Surrogate-model predictions

LiGa (111)/hexagonal BN (0001) stack / ML-estimated r2SCAN+rVV10 (remark: this method failed a lab check: work of separation) / work of separation: 0.3 J/m2
hexagonal CdSe (11-20)/KBr (100) stack / ML-estimated r2SCAN+rVV10 / work of separation: 0.21 J/m2
Pm-3n Nb3Ge(111) on P63/m Ti3Se4(10-10) / ML-estimated r2SCAN+rVV10 / work of separation: 2.11 J/m2
Cu (001)/BaO (110) (rock salt structure) / ML-estimated r2SCAN+rVV10 (remark: this method failed a lab check: a work of adhesion's change between two substrates) / work of separation: 1.1 J/m2